formula	space group	system	functional	result
Cu2Mn3Li2Sb2Te11	P2	-	ML-r²SCAN	predicted E_gap 0.0 eV
PtFe2	C2/m	(103) slab	ML-r²SCAN	surface energy σ 2.0 J/m²